Compound & Symmetry & System & Theory & Remark & Result \\
\hline
Al₂Mn₃O & No. 127 & - & ML-r²SCAN & - & predicted band gap 0.0 eV \\
Ca₃O₉Si₂Sn & No. 2 & - & ML-r²SCAN & without LO-TO splitting & top optical phonon 1029 cm⁻¹ \\
1L-h-BN in contact with Ta(110) & - & - & ML-r2SCAN+rVV10 & - & unrelaxed work of separation 0.3 J/m² \\
Te₅Y₂Zr & No. 42 & - & ML-HSE06 & - & electronic permittivity 10 \\
Sc₂Se₃ & No. 70 & V_Se migration, ion charge: -2, path: the easiest & ML-r2SCAN+rVV10 on a learned potential's paths & - & migration barrier 1.7 eV \\
AuLa₃N & No. 46 & neutral Au vacancy (V_Au), gold chemical potential at its upper limit & ML-r²SCAN & - & defect formation energy 2.4 eV \\
BaBi₂CuPt & No. 11 & - & ML-PBEsol+SOC & - & resistivity at 300 K 37 μΩ cm \\
La₂O₂Te(103) on Pb₂ZrTiO₆(110) [perovskite (100)] & - & - & ML-r2SCAN+rVV10 with HSE06 band edges & - & valence offset (film less substrate) 1.8 eV \\
interface of In₀.₈₇₅Ga₀.₁₂₅As with InP on In₀.₁₂₅Al₀.₈₇₅Sb(110) & - & - & ML-HSE06+SOC & this method failed a lab check & electron barrier from the first layer into the second 0.3 eV \\
AlBaCd₄ & No. 212 & - & ML-r²SCAN & - & predicted band gap 0.0 eV \\
BaO₈RuSc₂ & No. 12 & - & ML-HSEsol & - & predicted band gap 1.5 eV \\
C₁₀H₁₁NiNO₂ & No. 11 & - & ML-r2SCAN+rVV10 & - & predicted band gap 2.2 eV \\
Cs₆H₄S & No. 195 & S vacancy (V_S) & ML-HSE06 & further charges may be stable & transition level above valence band (0/-1) 3.6 eV \\
Ag₃CaCuPd₆Zn₂ & No. 139 & - & ML-r²SCAN & - & energy of formation -0.3 eV per atom \\
SiTe₂(0001)/Zr₃GeO₈(001) stack & - & - & ML-r2SCAN+rVV10 & this method failed a lab check & work of separation 0.3 J/m² \\
AgRu(SO4)2 & Pna21 & (100) surface, from the bulk band edges & ML-HSE06 & - & ionization potential 8.1 eV \\
La₀.₆₇Lu₀.₃₃O₁.₅ glass & - & - & ML-r2SCAN+rVV10 & a learned potential made the glass & density 7.1 g/cm³ \\
NbBO₄(110) on Sr₂TiO₄(001) & - & - & ML-r2SCAN+rVV10 with HSE06 band edges & - & valence offset (film less substrate) -3.1 eV \\
ordered Na₁.₅Li₁.₅As & No. 11 & (201) surface plane & ML-r2SCAN+rVV10 & - & ionization potential 2.8 eV \\
GaHgSeTe & No. 9 & - & ML-r2SCAN+rVV10 & - & mean electron mass 0.09 electron masses \\
amorphous Si92Zr8 oxynitride with 38% N & - & - & ML-r2SCAN+rVV10 & a learned potential made the glass & formation energy -2.2 eV/atom \\
C₁₀Ca₃Fe₄MgO₃₀ & No. 1 & - & ML-HSE06 with spin-orbit coupling & - & predicted band gap 3.2 eV \\
amorphous Al71B21Ge8 & - & - & ML-r²SCAN & a learned potential made the glass & formation energy 0.1 eV/atom \\
NiB on β-Ga2O3(-201) & - & - & ML-r2SCAN with HSE06 band edges & this method failed a lab check & electron barrier 0.1 eV \\
As₄In₂SnZn & No. 121 & H interstitial defect (Hᵢ) & an ML model of the study of a defect (r2SCAN+rVV10, against HSE06's band edges) & further charges may be stable & defect's formation energy in mid-gap, under the growth that favours it 1.4 eV \\
GeF2 & P212121 & - & ML-r²SCAN & - & hole mass 2.4 m_e \\
interface of Al₀.₇₅Ga₀.₂₅As with In₀.₂₅Al₀.₇₅As on InAs(001) & - & - & ML-HSE06+SOC & this method failed a lab check & hole barrier from the first layer into the second 0.1 eV \\
Ba5As2OSe & Cmc21 & - & ML-r2SCAN+rVV10 & - & hole mass 0.6 m_e \\
Al₀.₆₂Pb₀.₂₃In₀.₁₅O₁.₃₈₅ glass & - & - & ML-r2SCAN+rVV10 & a learned potential made the glass & Young's modulus 84 GPa \\
crystalline PtW in contact with a-HfO₂, with 4.5 interfacial O atoms per nm² & - & - & ML-r²SCAN & a learned potential made the glass; this method failed a lab check & effective work function 5.0 eV \\
C₂Cr₅ & No. 15 & - & ML-r²SCAN & - & resistivity at 300 K 117 μΩ cm \\
CS₃V₃ & No. 11 & - & ML-r²SCAN & - & shear modulus 70 GPa \\